Estimates for ideal, clean interfaces

According to surrogate r2SCAN+rVV10, a film of Pd4S(100) on Pt2Si(112) has an ideal work of separation of 3.4 J/m².
At the surrogate r2SCAN+rVV10 level, R-3m MoB2(10-11) on P63/mmc InSe(0001) (remark: this method failed a lab check: work of separation) shows an ideal work of separation of 1.2 J/m².
At the surrogate r2SCAN+rVV10 level, a film of Pd7Se4(110) on AgScO2(0001) (remark: this method failed a lab check: work of separation) shows an ideal work of separation of 1.8 J/m².
At the surrogate r2SCAN+rVV10 level, a film of TaO2(100) on Ti(0001) shows an ideal work of separation of 4 J/m².
At the surrogate r2SCAN+rVV10 level, a film of Mo5Ge3(110) on ZrOS(110) (remark: this method failed a lab check: work of separation) shows an ideal work of separation of 1.6 J/m².
According to surrogate r2SCAN+rVV10, a film of Ag3Sn(100) on ZrRh3(100) has an ideal work of separation of 3.2 J/m².
At the surrogate r2SCAN+rVV10 level, a film of MgPdF6(01-12) on ZnSnF6(01-12) shows an ideal work of separation of 1.1 J/m².
According to surrogate r2SCAN+rVV10, a film of PtSi(011) on Os(10-10) has an ideal work of separation of 3.8 J/m².